# Values estimated by a neural network for possibly hypothetical materials

When La₃N₂NdO₃ (Pnma, No. 62) (at 300 K) is calculated with ML-r2SCAN, the lattice thermal conductivity along [001] is 3.06 W/mK. We ran ML-r2SCAN+U on Ba₃Mn₂O₉Ti (P3̄m1, No. 164) (at 300 K) and found that its lattice thermal conductivity along [001] is 7.9 W/mK. When CNa₂O₆S (R3̄, No. 148) (at 300 K) is calculated with ML-r2SCAN, the lattice thermal conductivity along [001] is 1.24 W/mK. We ran ML-r2SCAN on FeLiS₂ (P2₁, No. 4) (at 300 K) and found that its lattice thermal conductivity along [001] is 6.3 W/mK. When Sr4SiN4 (P-1) (at 300 K) is calculated with ML-r2SCAN, the lattice thermal conductivity along [001] is 2.37 W/mK. We ran ML-r2SCAN on Ge₂N₁₀Sn₃Sr₅ (R3̄m, No. 166) (at 300 K) and found that its lattice thermal conductivity along [001] is 2.54 W/mK. When DyTaO₄ (dysprosium tantalate) (I4₁/amd, No. 141) (at 300 K) is calculated with ML-r2SCAN, the lattice thermal conductivity along [001] is 7.8 W/mK. When ZnTiO3 (R3c) (at 300 K) is calculated with ML-r2SCAN+U, the lattice thermal conductivity along [001] is 5.6 W/mK. We ran ML-r2SCAN on BeN₄Si₂Zn (I4̄, No. 82) (at 300 K) and found that its lattice thermal conductivity along [001] is 56 W/mK. When Ga2SiTe (I-42d) (at 300 K) is calculated with ML-r2SCAN, the lattice thermal conductivity along [001] is 11.7 W/mK. When Al₂MnO₈P (P1, No. 1) (at 300 K) is calculated with ML-r2SCAN+U, the lattice thermal conductivity along [001] is 7.0 W/mK. We ran ML-r2SCAN+rVV10 on Al₂STe₂ (Imm2, No. 44) (at 300 K) and found that its lattice thermal conductivity along [001] is 4.9 W/mK. When FeLa₆S₁₄Te₂ (P3, No. 143) (at 300 K) is calculated with ML-r2SCAN, the lattice thermal conductivity along [001] is 0.86 W/mK. When Ag₇Er₇S₁₆Sn (C222, No. 21) (at 300 K) is calculated with ML-r2SCAN, the lattice thermal conductivity along [001] is 0.76 W/mK. When BaCaMg2Al2Zn2F18 (C2/c) (at 300 K) is calculated with ML-r2SCAN, the lattice thermal conductivity along [001] is 1.91 W/mK. We ran ML-r2SCAN on Bi₂O₅S₂Sn₂ (I4/mmm, No. 139) (at 300 K) and found that its lattice thermal conductivity along [001] is 1.46 W/mK. When AsCaCrO₅ (C2/c, No. 15) (at 300 K) is calculated with ML-r2SCAN+U, the lattice thermal conductivity along [001] is 5.8 W/mK. We ran ML-r2SCAN+U on ZrSO4 (C2/m) (at 300 K) and found that its lattice thermal conductivity along [001] is 3.26 W/mK. When KY3Mn4W6O26 (P1) (at 300 K) is calculated with ML-r2SCAN+U, the lattice thermal conductivity along [001] is 1.64 W/mK. We ran ML-r2SCAN+rVV10 on Ba₂HgSe₃ (Pnma, No. 62) (at 300 K) and found that its lattice thermal conductivity along [001] is 0.81 W/mK. We ran ML-r2SCAN on O₆Sr₂TmY (I4₁/a, No. 88) (at 300 K) and found that its lattice thermal conductivity along [001] is 2.48 W/mK. We ran ML-r2SCAN on LiMgO₆SbTi (R3, No. 146) (at 300 K) and found that its lattice thermal conductivity along [001] is 6.4 W/mK. We ran ML-r2SCAN+rVV10 on La₄N₂Se₃ (Pnma, No. 62) (at 300 K) and found that its lattice thermal conductivity along [001] is 1.58 W/mK. We ran ML-r2SCAN+rVV10 on AuCsF₃ (I4/mmm, No. 139) (at 300 K) and found that its lattice thermal conductivity along [001] is 0.82 W/mK.